None of the values below was calculated or measured; each is a machine-learned estimate of what the named method would yield. Some random noise has been added.

Modelling rutile-type RuO2(101) covered first with 3.1 atoms of Cl per square nanometre and then with Ag(111) (remark: not checked against measurements) with surrogate r2SCAN, one finds that the relaxed adhesion energy (work per area to split the interface, minimized over which surface keeps the impurity) is about 0.3 J/m².
With the surrogate r2SCAN+rVV10 functional, the impurity-modified work of separation for Pd(001) on tungsten carbide-type MoC(10-10) with O at a coverage of 0.40 ML between them (remark: this method has passed no lab check, and failed one on pairs that react) works out to 1.99 J/m2.
The relaxed film-substrate work of separation obtained with surrogate r2SCAN+rVV10 for In(101) in contact with Al-ended 211 MAX-type V2AlC(0001) across an interface containing 1.2e15 atoms/cm² of Cl (remark: this method has passed no lab check, and failed one on pairs that react) is about 1.1 J/m².
The surrogate r2SCAN prediction for the interfacial work of separation (both surfaces relaxed, impurity retained by the one that binds it more strongly) of an interface holding 0.82 ML of B between CuAu(101) and CuAl2-type Ta2Si(112) (remark: not checked against measurements) is about 2.3 J/m².
Question: For the Ag(111)/Ti-ended Mn5Si3-type Ti5Si3(0001) boundary decorated with O impurities at 1.3e15 cm⁻² (remark: this method has passed no lab check, and failed one on pairs that react), what is the work of separation (relaxed, with the impurity staying on whichever surface gives the lower energy) in surrogate r2SCAN+rVV10? Answer: about 0.58 J/m².
With the surrogate r2SCAN+rVV10 functional, the interfacial work of separation for ZrO2(001) (baddeleyite structure) covered first with 1/2 ML of Cr and then with Pt(111) (remark: this method failed a lab check: a work of adhesion's change between two substrates) works out to 2.05 J/m2.
The relaxed separation work (lower of the values for leaving the impurity on the film or on the substrate) that surrogate r2SCAN assigns to the Sb(0001)/TaN-ended TaN(11-21) (ε-TaN structure) interface with Mn at 2.11 monolayer coverage (remark: not checked against measurements) is 2.77 J/m2.
For the relaxed work of separation (impurity left on the energetically preferred surface) of TiN(001) on V2C(110) (ζ-Fe2N structure) with B at an areal density of 2.7 nm^-2 between them (remark: not checked against measurements), surrogate r2SCAN yields about 2.33 J/m2.
Based on surrogate r2SCAN+rVV10, the work of separation for the Cu(001)-on-ScB2(10-11) (aluminium diboride structure) interface carrying S at a dose of 6.0e14 cm^-2 (remark: this method has passed no lab check, and failed one on pairs that react) is estimated at about 1.2 J/m2.
